Neural-network predictions for materials that may not exist (not first-principles results)

[ML-r2SCAN+rVV10] cubic LaAlO3 (100)/orthorhombic YF3 (010) (remark: this method failed a lab check): work of separation = 1.31 J m-2
[ML-r2SCAN+rVV10] tetragonal Ti4O5 (101)/cubic BAs (110) (remark: this method failed a lab check): work of separation = 2.89 J m-2
[ML-r2SCAN+rVV10] cubic ZnTe (100)/tetragonal CdZnTe2 (112) [zincblende (110)] (remark: this method failed a lab check): work of separation = 0.58 J m-2
[ML-r2SCAN+rVV10] Pnma SrSnO3(010) on Fm-3m LiI(110), fit 2 (remark: this method failed a lab check): work of separation = 0.92 J m-2
[ML-r2SCAN+rVV10] tetragonal AgAuF4 (100)/hexagonal PrBr3 (11-20) (remark: this method failed a lab check): work of separation = 0.48 J m-2
[ML-r2SCAN+rVV10] monoclinic Y2SiO5 (20-1)/monoclinic Y2GeO5 (20-1) (remark: this method failed a lab check): work of separation = 1.60 J m-2
[ML-r2SCAN+rVV10] cubic SrPd2 (111)/hexagonal perovskite Ba5Ta4O15 (0001) (remark: this method failed a lab check): work of separation = 1.43 J m-2
[ML-r2SCAN+rVV10] orthorhombic Ru2Si (001)/hexagonal CdSe (10-10) (remark: this method failed a lab check): work of separation = 1.47 J m-2
[ML-r2SCAN+rVV10] cubic Y3Al5O12 (110)/SiC (110) (F-43m) (remark: this method failed a lab check): work of separation = 2.35 J m-2
[ML-r2SCAN+rVV10] cubic PrH2 (111)/cubic NaBr (100), lattice match 2 (remark: this method failed a lab check): work of separation = 0.34 J m-2
[ML-r2SCAN+rVV10] cubic TiN (100)/tetragonal CuGaS2 (101) (remark: this method failed a lab check): work of separation = 0.84 J m-2
[ML-r2SCAN+rVV10] P63/mmc Mg(0001) on P63/mmc V2GaC(0001) (remark: this method failed a lab check): work of separation = 2.88 J m-2